Predictions of a model fitted to DFT for materials that may not exist (not simulated directly):

With ML-DD-RSH-CAM, we obtain for a zirconium-on-yttrium substitution in Y2CaSi3O10 (C2/m, No. 12) (remark: further charges may be stable) a trap level Et − Ev (+1/0) of 7.1 eV.
With ML-DFT (r2SCAN), we obtain for the (101) surface of Y2Ta3C5 (C2/m) an E_surf of 1.4 J/m^2.
Calculations on ScY3O6 (Cmc21, No. 36) with ML-r2SCAN+rVV10 yield an effective mass (holes) of 2.4 m₀.
Calculations on Bi2TiO5 (Cmcm) with ML-DFT (r2SCAN) yield an estimated electronic band gap of 2.2 eV.
With ML-DFT (r2SCAN), we obtain for AuNb5Ta2 (I4/mmm, No. 139) a Drude plasma energy ħΩ_p of 5.1 eV.
Calculations on N on O's site in SrIn2O4 (Pnma) (in the growth that favours it most) with ML-r2SCAN with HSE06 band edges (remark: further charges may be stable) yield a defect formation energy with EF halfway between the VBM and CBM of 2.7 eV.
Calculations on Mg4Rh2SSn (R-3m) with ML-DFT (r2SCAN) yield an estimated electronic band gap of 0.0 eV.
Calculations on bilayer Mg(OH)2 with ML-r2SCAN+rVV10 (remark: this method failed a lab check) yield a separation energy per unit area of 0.55 J/m^2.
With ML-hybrid DFT (HSE06), we obtain for an oxygen-on-nitrogen substitution in Mg2SrN2 (P-3m1, No. 164) (remark: further charges may be stable) a trap level Et − Ev (+1/0) of 3.0 eV.
With ML-HSE06 + spin-orbit coupling, we obtain for the interface of InSb with MgS grown on InSb(110) (remark: this method failed a lab check) a valence-band edge of InSb above that of MgS of 2.2 eV.
Calculations on NiAl(110) on top of ZnTiO3(10−14) with ML-r2SCAN+rVV10 with HSE06 band edges yield a barrier height ΦBn of 1.2 eV.
Calculations on Nb5Zr2Rb2O10 (I4/mmm, No. 139) with ML-DFT (r2SCAN) yield a heat of formation of -2.6 eV atom⁻¹.